Formula  Space group  Method  Remark  d ln μ/d ln V of the magnetic moment μ
monoclinic ZnMgVO₄  C2/m  ML-r2SCAN+U  -  0.3
Li2AgMo3F18  P-42c  ML-r2SCAN+U+rVV10  -  0.0
cubic Nb₆VGa  Pm3̄  ML-r²SCAN  -  4.0
tetragonal DyAl₃Si₃Ni₄  P4̄m2  ML-r²SCAN  4f moments left out  1.8
orthorhombic Li₂FeSnSe₄  Pmn2₁  ML-r2SCAN+rVV10  -  0.1
WBe4Ru  F-43m  ML-r²SCAN  -  4.4
hexagonal KCo(HCO₂)₃  P6₃22  ML-r2SCAN+U  -  0.0
Li6CuGa4O10  P-1  ML-r²SCAN  -  0.1
ZnMn3Rh8S16  R3m  ML-r²SCAN  -  0.3
NdCoSi  P213  ML-r²SCAN  4f moments left out  5.7
monoclinic VPtGe  P2₁/m  ML-r²SCAN  -  2.5
triclinic MnBaH₃  P1̄  ML-r2SCAN+U+rVV10  -  0.3
orthorhombic MnTaVO₄  Imma  ML-r2SCAN+U  -  0.2
C12B10MnN2S6  C2/c  ML-r2SCAN+rVV10  -  0.1
orthorhombic Cu₃GeSi₂O₉  Pmma  ML-r2SCAN+U  -  0.0
tetragonal In₂RuZn₃Sb₄  P4̄m2  ML-r²SCAN  -  4.2
monoclinic MgCrO(TaO₄)  C2/c  ML-r2SCAN+U  -  0.2
hexagonal Ba₃Nb₂MoO₉  P6₃/mmc  ML-r2SCAN+U  -  0.5
trigonal Sr₃Nb₂MoO₉  P3̄m1  ML-r2SCAN+U  -  0.5
Sr4CaMn2O6S2  P-4m2  ML-r²SCAN  -  0.2
Hf4IrIn3  P4/mmm  ML-r²SCAN  -  2.2
cubic Fe₃Ru₅  P4̄3m  ML-r²SCAN  -  1.2
triclinic Ca₃Mn₂Ga₂O₁₂  P1  ML-r2SCAN+U  -  0.6
orthorhombic Ti₆Co₂Al  Immm  ML-r²SCAN  -  7.0
monoclinic Pb₂VOF₆  C2/c  ML-r2SCAN+U  -  0.1
ErCoSi3  I4mm  ML-r²SCAN  4f moments left out  5.5
Mn8Ga4TiFe3  P-3m1  ML-r²SCAN  -  0.8
rhombohedral Sr₇CdMnTi₇O₂₄  R3m  ML-r2SCAN+U  -  0.4
BaNa2MnV4O13  P-1  ML-r2SCAN+U  -  0.0
tetragonal VZrPd₂  P4/mmm  ML-r²SCAN  -  1.3
tetragonal Hf₂Zr₅SiRu₃Rh  P4/mmm  ML-r²SCAN  -  3.5